V9Zn [Pmmm, #47]
functional: ML-r2SCAN
bulk modulus: 148 GPa